Machine-learning estimates, not calculations

Within ML-estimated r2SCAN+rVV10, Bi(0001) on TiSi2(001) (C49 structure) (remark: this method has passed no lab check, and failed one on pairs that react) is found to have a work of separation (WoS) of 0.8 J/m².
Within ML-estimated r2SCAN+rVV10, Ca (001)/Al-terminated Ti$_{2}$AlC (0001) (211 MAX structure) (remark: this method has passed no lab check, and failed one on pairs that react) is found to have a work of separation (WoS) of 1.5 J/m².
Within ML-estimated r2SCAN+rVV10, NiSi$_{2}$ (111) (Fm$\bar{3}$m) grown on TmIn$_{3}$ (100) (Pm$\bar{3}$m) is found to have a work of interfacial separation of 2.1 J/m².
MoGe$_{2}$ (001) (Pnma) grown on CaH$_{2}$ (001) (Pnma) was studied in ML-estimated r2SCAN+rVV10 (remark: this method failed a lab check: work of separation), where its work of interfacial separation equals 1.7 J/m².
Within ML-estimated r2SCAN+rVV10, La (111) (Fm$\bar{3}$m) grown on InGaSb$_{2}$ (112) (P$\bar{4}$m2) [zincblende (110)] (remark: this method failed a lab check: work of separation) is found to have a work of interfacial separation of 2.1 J/m².
ZnRh$_{2}$O$_{4}$ (111) (Fd$\bar{3}$m) grown on Ba$_{4}$Ta$_{2}$O$_{9}$ (0001) (P6$_{3}$/m) was studied in ML-estimated r2SCAN+rVV10, where its work of interfacial separation equals 1.7 J/m².
Ca$_{2}$Si (001) (Pnma) grown on La$_{2}$O$_{2}$Te (101) (I4/mmm) was studied in ML-estimated r2SCAN+rVV10, where its work of interfacial separation equals 0.8 J/m².
Within ML-estimated r2SCAN+rVV10, Mg$_{3}$BN$_{3}$ (10$\bar{1}$0) (P6$_{3}$/mmc) grown on NaF (100) (Fm$\bar{3}$m) is found to have a work of interfacial separation of 0.7 J/m².
Within ML-estimated r2SCAN+rVV10, Co$_{3}$O$_{4}$ (110) (Fd$\bar{3}$m) grown on BaTiO$_{3}$ (11$\bar{2}$0) (R3m) is found to have a work of interfacial separation of 2.5 J/m².
NbPd$_{3}$ (001) (I4/mmm) grown on Mo$_{2}$B (001) (I4/mcm) was studied in ML-estimated r2SCAN+rVV10, where its work of interfacial separation equals 5.9 J/m².
Within ML-estimated r2SCAN+rVV10, TaSe$_{3}$ (10$\bar{1}$) (P2$_{1}$/m) grown on PtS$_{2}$ (0001) (P$\bar{3}$m1) (remark: this method failed a lab check: work of separation) is found to have a work of interfacial separation of 0.3 J/m².
Ag$_{3}$Sn (100) (Pmmn) grown on BiCuS$_{2}$ (001) (Pnma) was studied in ML-estimated r2SCAN+rVV10 (remark: this method failed a lab check: work of separation), where its work of interfacial separation equals 0.8 J/m².